Q: What does ML-r2SCAN give for TiMgLi2O4 (P1, No. 1)?
A: The CBM effective mass is 3 m₀.